Estimates, from a fitted model

For each compound: ML-estimated band gap energy [electron volts]; ML-estimated thermal conductivity [W/m·K]; ML-estimated melting point [kelvins]
InO2Tl 2.4, 2.93, 1328
NaInSe1.1S0.9 2.6, 1.51, 1144
ErNbS6Sn 1.3, 1.91, 1345
InSbS 1.3, 2.01, 981
Tl2BaW0.05Mo1.95O8 3.6, 1.24, 1219
Bi4NaO12Ta3 3.4, 1.24, 1493
RbEuSiS4 1.8, 1.32, 1208
Pd0.9Pt0.1Se2 0.55, 7.0, 1007